Machine-learning estimates, not calculations

| Formula | Symmetry | Case | Functional | Remark | 0/-2 charge-state transition energy above the VBM [eV] |
|---|---|---|---|---|---|
| o-HfO2 | Pca21 | As on the Hf sublattice and one Na atom in an interstitial position on neighbouring sites | surrogate HSE06 | shallow levels aren't counted | 4.58 |